Predictions of a model fitted to DFT (not first-principles results).

With ML-r2SCAN+rVV10, we obtain for amorphous Ga$_2$O$_3$–SnO$_2$ (57.5 mol% Ga$_2$O$_3$, 42.5 mol% SnO$_2$) (remark: a learned potential made the glass) a volumetric mass density of 5.75 g cm⁻³.
With ML-r2SCAN with HSE06 band edges, we obtain for $\mathrm{N_{O}}$ in lithium orthoantimonate [P2/c, No. 13] (in the growth limit that most favours this defect) (remark: further charges may be stable) a ΔH$_f$ (E$_F$ = E$_{VBM}$ + E$_g$/2) of 2.98 eV.
With ML-r2SCAN+rVV10 with HSE06 band edges, we obtain for a lorándite TlAsS$_2$ (001)/trigonal SrZn$_2$As$_2$ (0001) junction an E$_v$(TlAsS$_2$) - E$_v$(SrZn$_2$As$_2$) of -1.37 eV.
Calculations on Be$_9$As$_2$PI$_6$Cl$_3$ [Pm, No. 6] with ML-HSE06 with spin-orbit coupling where it matters yield an electron band mass of 0.52 m0.
Calculations on monolayer ZrS2 on Ta2Se with ML-r2SCAN+rVV10 yield a W$_{ad}$ (unrelaxed) of 0.43 J/m^2.
Calculations on BaGdAuSe$_3$ [Cmcm, No. 63] with ML-r2SCAN+rVV10 and PBEsol yield an optical permittivity ε$_{opt}$ of 8.7.
With ML-r2SCAN, we obtain for La$_4$Ga$_3$AlO$_{12}$ [P2$_1$/c, No. 14] a formation energy per atom of -3.12 eV/atom.
With ML-r2SCAN+rVV10, we obtain for C3H9N3O3 [P-1] an effective mass of a hole (m*$_h$) of 5.2 m0.
Calculations on the AlP/InAlN (In fraction 0.25) heterojunction on GaN(0001) with ML-HSE06 with spin–orbit coupling (remark: this method failed a lab check) yield an E$_c$(In$_{0.25}$Al$_{0.75}$N) - E$_c$(AlP) of 0.19 eV.
Calculations on PdMnAg$_4$ [Fmm2, No. 42] with ML-r2SCAN yield a Drude plasma frequency of 5.89 eV.
Calculations on La$_4$Cu$_2$BiP [Amm2, No. 38] with ML-r2SCAN yield a B$_0$ of 58 GPa.
Calculations on the AlGaAs (Al fraction 0.125)/GaAs heterojunction on Ge$_{0.875}$Sn$_{0.125}$(110) with ML-HSE06 with spin–orbit coupling (remark: this method failed a lab check) yield an E$_c$(GaAs) - E$_c$(Al$_{0.125}$Ga$_{0.875}$As) of -0.07 eV.
Calculations on ordered Sr$_{0.5}$Ca$_{0.5}$O$_2$ [P2/c, No. 13] with ML-r2SCAN yield a formation energy per atom of -2.09 eV/atom.
Calculations on NaP$_7$ [I4$_1$/acd, No. 142] with ML-HSE06+D3 yield a formation energy per atom of -0.15 eV/atom.
With ML-r2SCAN on a learned potential's paths, we obtain for O migration by the vacancy mechanism in Ru7GeO16 [Immm] (path: the easiest) a migration barrier E$_m$ of 1.57 eV.
Calculations on a dilute In solute in W [Pm-3n] with ML-r2SCAN yield an enthalpy of solution from the pure element of 1.91 eV.
With ML-r2SCAN, we obtain for Pb3W on amorphous HfO2 (remark: a learned potential made the glass; this method failed a lab check) an effective metal work function of 4.13 eV.
Calculations on amorphous HfO$_2$–Ta$_2$O$_5$–Al$_2$O$_3$ (63 mol% HfO$_2$, 26 mol% Ta$_2$O$_5$, 11 mol% Al$_2$O$_3$) with ML-r2SCAN+rVV10 (remark: a learned potential made the glass) yield a volumetric mass density of 8.03 g cm⁻³.
With ML-r2SCAN+rVV10, we obtain for a (110)-oriented surface of Mn$_4$Al$_5$Si$_3$ [P4mm, No. 99] a surface energy of 1.95 J/m^2.
With ML-r2SCAN+rVV10, we obtain for bilayer InI$_3$ (remark: this method failed a lab check) an ideal work of separation of 0.185 J/m^2.
With ML-r2SCAN, we obtain for Sc3FeC4 on InAlAs2(001) an interfacial energy of -0.21 J/m^2.
Calculations on K3TeO4F [P-43m] with ML-HSE06 yield an estimated bandgap of 4.91 eV.
With ML-DD-RSH-CAM with spin-orbit coupling, we obtain for CsMg$_3$ZnAs$_3$ [P4/mmm, No. 123] an estimated bandgap of 1.71 eV.
With ML-PBEsol, we obtain for K$_{16}$Mg$_{24}$Pd$_3$Pt$_{21}$ [P1, No. 1] a formation energy per atom of -0.39 eV/atom.